These calculated values have been blurred a little, so none is exact.

Turning to a fluorine–germanium defect pair (F<sub>C</sub>–Ge<sub>Si</sub>) in 4H-SiC, the approximate HSE06 binding energy for neutral defects (positive = bound) amounts to about 0.6 eV.
Using approximate HSE06, we find that the interface segregation energy E<sub>seg</sub> with respect to bulk Ge for In replacing Ge or Si at the interface between Ge and the Si(001) substrate (1.69×10¹⁴ per cm²) is about 0.1 eV.
When Al on Zn's site next to a vacancy of Te in ZnTe (F-43m) (remark: the host may rearrange around Al_Zn–v_Te(0); the host may rearrange around Al_Zn–v_Te(-1); Al_Zn–v_Te can rearrange into a lower defect) is treated with approximate r2SCAN, the metastable acceptor ionization energy (0/1−) is 0.9 eV.
Our approximate HSE06 estimate of the donor ionization energy (1+/0) for a lithium–fluorine defect pair (Li<sub>Zn</sub>–F<sub>i</sub>) in ZnGaInO<sub>4</sub> (P2/m, monoclinic, an ordered alloy) (remark: Li_Zn–F_i(0) can rearrange into a lower defect; Li_Zn–F_i can rearrange into a lower defect) is about 2.3 eV.
Here the binding energy for neutral defects (positive = bound) for a zinc–zinc defect pair (Zn<sub>In</sub>–Zn<sub>In</sub>) in bixbyite In<sub>2</sub>O<sub>3</sub> (Ia-3, cubic) is given by approximate HSE06 as about 1.78 eV.
Applied to interstitial sulfur (S<sub>i</sub>) diffusion in rhombohedral AlLaO<sub>3</sub> (charge state -2), approximate r2SCAN gives the energy barrier for three-dimensional migration as about 2.1 eV.
With the approximate r²SCAN (VASP, unrelaxed, k points: 4) functional, the n-SBH change for Ga for Ge in the film (site 1, with 5 Ti and 1 Ge as neighbours) at a contact of amorphous Ti0.50(Si,Ge)0.50 on Si0.5Ge0.5, sample 13 works out to -0.02 eV.
If approximate HSE06 is used for substitutional Ga on Ge or Si sites at the Si<sub>0.75</sub>Ge<sub>0.25</sub>/Si(110) interface (1.19×10¹⁴ per cm²) (remark: the alloy is an ordered stand-in), the resulting substitutional impurity energy in the bulk of the silicon, referenced to the principal interfacial site is 0.15 eV.
For an yttrium–vacancy defect pair (Y<sub>Hf</sub>–V<sub>O</sub>) in monoclinic HfO<sub>2</sub> (P2<sub>1</sub>/c, monoclinic), the lowest energy found relative to the nearest-neighbour configuration for defects 4.28 Å apart in charge state +1 expected from approximate r2SCAN is 0.4 eV.
Q: What is the approximate HSE06 with spin–orbit coupling energy of segregation from the bulk for the As dopant occupying Si site 4 in plane 2 of an amorphous Ti<sub>0.62</sub>Si<sub>0.38</sub> contact to Si (1 Ti and 4 Si nearest neighbors, sample 2)? A: about -0.57 eV.
The value we adopt for the approximate HSE06 band offset shift (In<sub>0.25</sub>Ga<sub>0.75</sub>As − GaAs) of interstitial H at the In<sub>0.25</sub>Ga<sub>0.75</sub>As/GaAs(001) interface (1.56×10¹⁴ per cm²) is -0.01 eV.
What does approximate HSE06 give for the donor ionization energy (1+/0) of an aluminum–yttrium defect pair (Al<sub>Ti</sub>–Y<sub>Ti</sub>) in anatase TiO<sub>2</sub> (I4<sub>1</sub>/amd, tetragonal) (remark: the host may rearrange around Al_Ti–Y_Ti(+1); a lower state of Al_Ti–Y_Ti(+1) may be missing)? 2.75 eV.
Density functional theory with approximate r²SCAN+rVV10 with HSE06 band edges puts the conduction band step from InGaAs<sub>2</sub> to ZnRh<sub>2</sub>O<sub>4</sub> for Fd-3m ZnRh2O4(110) on P-4m2 InGaAs2(100) [zincblende (110)] at 2.00 eV.
Evaluating the metastable donor ionization energy (1+/0) for a vacancy of O next to a vacancy of Sr in tetragonal SrTiO3 (I4/mcm) (remark: sensitive to the host's soft mode; the perfect host can distort, which the reference lacks) with approximate HSE06 gives about 2.6 eV.
Applied to a carbon–tin defect pair (C<sub>Ga</sub>–Sn<sub>Ga</sub>) in wurtzite GaN, approximate HSE06 gives the binding energy for neutral defects (positive = bound) as about 1.7 eV.
Applied to the Cr (100)/monolayer InSe junction (remark: the sheet didn't stay whole; this method failed a lab check: a barrier's change between two contacts, against spectra), approximate r²SCAN+rVV10 with HSE06 band edges gives the E<sub>c</sub> − E<sub>F</sub> at the interface as 0.9 eV.
According to approximate HSE06, the binding energy for neutral defects (positive = bound) for a carbon–lithium defect pair (C<sub>Si</sub>–Li<sub>i</sub>) in quartz (SiO<sub>2</sub>) (P3<sub>2</sub>21, trigonal) (remark: C_Si–Li_i can rearrange into a lower defect) equals about 2.12 eV.
